Estimates from a network trained on simulations (not calculations)

crystal  space group  functional  result
Tl2NaAlF6  Fm-3m, No. 225  ML-hybrid DFT (HSE06)  optical permittivity ε_opt 2.77
Ba4P2O  I4/mmm, No. 139  ML-hybrid DFT (HSE06)  optical permittivity ε_opt 6.88
NaZn2F5  Cmcm, No. 63  ML-DFT (r2SCAN)  optical permittivity ε_opt 2.18
Sc2CF2  P-3m1, No. 164  ML-DFT (r2SCAN)  optical permittivity ε_opt 6.56
Zn3HgP9C4N23  P-1  ML-r²SCANh  optical permittivity ε_opt 3.87
Nb2NiO6  P-31m  ML-hybrid DFT (HSE06)  optical permittivity ε_opt 5.17
Ga2(NH2)F5  C2, No. 5  ML-hybrid DFT (HSE06)  optical permittivity ε_opt 2.34
InBi3Pd2S8  P1, No. 1  ML-hybrid DFT (HSE06)  optical permittivity ε_opt 10.7
Ta2SiO7  P4/mmm, No. 123  ML-r²SCAN and r²SCAN+rVV10  optical permittivity ε_opt 4.29
Cs2NaLaF6  Fm-3m, No. 225  ML-DFT (r2SCAN)  optical permittivity ε_opt 2.23
Y3CuSiS7  P63  ML-DFT (r2SCAN)  electronic contribution to the dielectric constant from r2SCAN 6.83
Rb3GaH6  P2_1/c, No. 14  ML-DFT (r2SCAN)  optical permittivity ε_opt 2.82